{"formula": "AlAs2", "sg": "No. 14", "case": "(100) surface, from the bulk band edges", "xc": "ML-HSE06 hybrid DFT", "ionization potential [eV]": 5.18}